crystal	space group	functional	electron effective mass [electron masses]
OsScRbO6	P312	ML-DFT-r2SCAN	1.78
MoWZrS8	P3m1	ML-r²SCAN+rVV10	0.84
AgNbN2	R-3m	ML-DFT-r2SCAN	0.42
ScAgFr2Br6	Fm-3m	ML-r²SCAN+rVV10	3.5
Bi3ScTe6	Pnnm	ML-r²SCAN+rVV10	0.46
ordered Cs3PdI3.5Cl0.5NO3	Pnma	ML-r²SCAN+rVV10	5.1
β-MgSO4	-	ML-r²SCAN+rVV10	0.51
La7AcAs8O32	I4_1/a	ML-DFT-r2SCAN	0.65
NpCa2Rb2O6	C2/m	ML-DFT-r2SCAN	19.9
In(SeO3)F	P21/m	ML-DFT-r2SCAN	0.68
NiCuSi2O6	C2/c	ML-r²SCAN+U	19.3
CuS2Cl	P2_1/c	ML-r²SCAN+rVV10	1.40
TlCuZnS2	Cmme	ML-DFT-r2SCAN	0.36
SrCs6Cl8	R-3	ML-r²SCAN+rVV10	0.45
Cs3GaSe3	C2/m	ML-r²SCAN+rVV10	0.38
ordered AgIn0.5Al0.5Te2	Pc	ML-r²SCAN, without spin-orbit coupling, over all directions	0.124
Bi2In2AcRb3S8	P1	ML-r²SCAN+rVV10	0.67
C15H12BrFTe	P21	ML-r²SCAN+rVV10	4.5
BaAl3BiPbO7	P4/mmm	ML-DFT-r2SCAN	0.45
UPaRb2S6	Fm-3m	ML-r²SCAN+rVV10	3.0
Se13H19F2NO5	P-1	ML-r²SCAN+rVV10	1.73
MnNaK3Cl6	R-3c	ML-r²SCAN+U+rVV10	10.0
ordered Na0.75Rb0.25AgF2	C2/m	ML-DFT-r2SCAN	0.59
V3BiBa3O12	C2/m	ML-DFT-r2SCAN	3.5